A fitted model's guesses for real and hypothetical materials (not simulated directly):

[ML-hybrid DFT (HSE06)] RbYF4 (space group Cmcm, orthorhombic): estimated band gap = 8.4 eV
[ML-r²SCAN+rVV10] Rb3Ba2Pr3H4O7 (space group P21/m) (remark: 4f levels left out): estimated band gap = 2.9 eV
[ML-DFT (r2SCAN)] Dy2GaRe2 (space group P4/mbm, tetragonal) (remark: 4f levels left out): estimated band gap = 0.0 eV
[ML-r²SCAN with HSE06 band edges] MgZnSe2 (space group Pna2_1, orthorhombic), Se_i center (remark: further charges may be stable): E(+/0) - E_VBM = 0.5 eV
[ML-r²SCAN+rVV10] amorphous Ge43As30S23Te4 (remark: a learned potential made the glass): energy of formation = 0.0 eV atom⁻¹
[ML-hybrid DFT (HSE06)] C16H14F6N4O6S2Te2 (space group P-1): estimated band gap = 3.5 eV
[ML-r²SCAN with HSE06's shift] amorphous 45.7ZnO–40GeO2–14.3Nb2O5 (mol%) (remark: a learned potential made the glass; this method failed a lab check): estimated E_Tauc = 4.3 eV
[ML-DFT (r2SCAN)] Mg3Ag2Al(101) surface (space group P4/mmm, tetragonal): surface energy γ = 0.9 J/m²
[ML-DFT (r2SCAN)] ZrO2/crystalline Ta3MoN4 interface (remark: a learned potential made the glass; this method failed a lab check): effective work function (EWF) = 4.4 eV
[ML-hybrid DFT (HSE06)] Ge(TeO3)2 (space group P2_1/c, monoclinic): high-frequency relative permittivity = 3.5
[ML-DFT (r2SCAN)] CaNbRu6(112) surface (space group P4/mmm, tetragonal): vacuum work function = 3.9 eV
[ML-DFT (r2SCAN)] Ba2Ga3Si2 (space group C2/m): ħω_p = 3.4 eV
[ML-DFT (r2SCAN)] Sc2Mg2Pt (space group I4/mmm): G-modulus = 35 GPa
[ML-r²SCAN+rVV10 with HSE06 band edges] C10H12La2O16 (space group P21/c), H vacancy (remark: further charges may be stable): E(+/0) - E_VBM = 1.6 eV
[ML-r²SCAN+rVV10 with HSE06 band edges] Ag(111) on BaWO4(001) (scheelite structure): n-type Schottky barrier = 2.2 eV
[ML-DFT (r2SCAN)] LiMoSbO6 (space group Pna21): ion-clamped dielectric constant (r²SCAN) = 4.7